Values estimated by a neural network for real and hypothetical materials (not first-principles results).

According to ML-r²SCAN, RbCdF3 (rubidium cadmium fluoride) [Pm-3m, No. 221] has a bulk modulus of 66 GPa. According to ML-r²SCAN, intermetallic TiCrRuGa [F-43m, No. 216] has a bulk modulus of 180 GPa. According to ML-r²SCAN, intermetallic Mg2In8Sn [C2/m, No. 12] has a bulk modulus of 42 GPa. According to ML-r²SCAN, lanthanum tin phosphide (La5SnP4) [R-3m, No. 166] has a bulk modulus of 67 GPa. According to ML-r²SCAN, intermetallic NdPt3 [P63/mmc, No. 194] has a bulk modulus of 173 GPa. According to ML-r²SCAN, LiIr4Pd8 [C2/m] has a bulk modulus of 213 GPa. According to ML-r²SCAN, Fr4Ba2RuSO10 [Pmmn, No. 59] has a bulk modulus of 40 GPa. According to ML-r²SCAN, bismuth iridium oxide (Bi8IrO15) [Cm, No. 8] has a bulk modulus of 56 GPa. At the ML-r²SCAN level, SmNi3B [Pm-3m] shows a bulk modulus of 151 GPa. According to ML-r²SCAN, magnesium chromium nitride (Mg3CrN4) [Pmn21, No. 31] has a bulk modulus of 135 GPa. At the ML-r²SCAN level, intermetallic HfNiAl [P1, No. 1] shows a bulk modulus of 153 GPa. According to ML-r²SCAN, TiMn3V2Ag10Pd6 [P-4m2, No. 115] has a bulk modulus of 122 GPa. At the ML-r2SCAN+rVV10 level, AgIn3P2S2 [P-4m2, No. 115] shows a bulk modulus of 66 GPa. At the ML-r²SCAN level, intermetallic Co2Al3 [I4/mmm, No. 139] shows a bulk modulus of 156 GPa. At the ML-r²SCAN level, intermetallic BaZnCo6 [P4/mmm, No. 123] shows a bulk modulus of 77 GPa. At the ML-r²SCAN level, Th4PS3 [Pm-3m, No. 221] shows a bulk modulus of 121 GPa. At the ML-r2SCAN+rVV10 level, Rb3BiPd4Se3S2 [P-62m, No. 189] shows a bulk modulus of 34 GPa. According to ML-r²SCAN, intermetallic SrNbFeRu [C222, No. 21] has a bulk modulus of 69 GPa. At the ML-r²SCAN level, tungsten silicide (W3Si) [Fm-3m, No. 225] shows a bulk modulus of 300 GPa. According to ML-r2SCAN+rVV10, GeTiSe4 [P2/m, No. 10] has a bulk modulus of 27 GPa. According to ML-r2SCAN+rVV10, MgTeS2 [P4/mmm, No. 123] has a bulk modulus of 65 GPa. According to ML-r2SCAN+rVV10, Cs4SiTe4 [P-43n, No. 218] has a bulk modulus of 12 GPa. According to ML-r²SCAN, copper arsenide (Cu8As) [Cmcm, No. 63] has a bulk modulus of 148 GPa. According to ML-r²SCAN, intermetallic LaHfTiIr2 [I-4m2, No. 119] has a bulk modulus of 139 GPa. At the ML-r²SCAN level, CaMg5Ir2 [Pnnm] shows a bulk modulus of 62 GPa. According to ML-r²SCAN, Sc4PSe2S [P2/m, No. 10] has a bulk modulus of 93 GPa. At the ML-r²SCAN level, Mg3PdAu8 [R3m] shows a bulk modulus of 118 GPa. According to ML-r²SCAN, intermetallic La5Rh3Al2 [I213, No. 199] has a bulk modulus of 65 GPa. At the ML-r²SCAN level, intermetallic Sc3MnAl2Ga2 [P4/mmm, No. 123] shows a bulk modulus of 83 GPa. At the ML-r2SCAN+U level, Ba2PdO4 [Immm] shows a bulk modulus of 101 GPa. At the ML-r²SCAN level, intermetallic ScV [P63/mmc, No. 194] shows a bulk modulus of 75 GPa. At the ML-r²SCAN level, Ca2Mn2CoCuNi2 [P2/m, No. 10] shows a bulk modulus of 71 GPa.